| crystal | space group | theory | remark | result |
|---|---|---|---|---|
| double-layer OsS<sub>2</sub> | - | ML-r²SCAN+rVV10 | this method failed a lab check | W<sub>sep</sub> 0.448 J/m² |
| Mn<sub>2</sub>Ir<sub>2</sub>Al | I4/mmm | ML-DFT (r2SCAN) | - | heat of formation -0.63 eV/atom |